Machine-learning estimates, not calculations

* fluorite-type NiSi$_2$ (Fm-3m, #225), interstitial fluorine ($\mathrm{F_{i}}$) diffusion: estimated r2SCAN migration barrier 0.71 eV
* AlAs, interstitial cobalt ($\mathrm{Co_{i}}$) diffusion, q = 0: surrogate HSE06 migration barrier 0.39 eV